# Surrogate-model predictions for materials that may not exist (not calculations)

Q: What does ML-r2SCAN+rVV10 give for AlBiCl$_2$O$_8$ [No. 164]?
A: The vibrational free energy (200 K) is 69.8 meV/atom.

Q: What does ML-r2SCAN+U give for Ba$_3$Zn$_4$Fe$_4$SO$_{12}$ [No. 2]?
A: The vibrational free energy (200 K) is 38.7 meV/atom.

Q: What does ML-r2SCAN+rVV10 give for RbInTeSe [No. 69]?
A: The vibrational free energy (200 K) is -25.5 meV/atom.

Task: estimate the ML-r2SCAN+rVV10 result for BTe [R-3m].
Answer: vibrational free energy (200 K) 50.1 meV/atom

Task: estimate the ML-r2SCAN+U result for Fe$_3$SiS$_2$O$_6$F$_8$ [No. 14].
Answer: vibrational free energy (200 K) 60.7 meV/atom

Task: estimate the ML-r²SCAN result for AgGaO$_2$ [No. 166].
Answer: vibrational free energy (200 K) 46.8 meV/atom

Q: What does ML-r²SCAN give for Sr$_6$PdAu$_5$ [No. 65]?
A: The vibrational free energy (200 K) is -33.3 meV/atom.

Q: What does ML-r²SCAN give for La$_2$Cu$_2$Mg [No. 71]?
A: The vibrational free energy (200 K) is -15.3 meV/atom.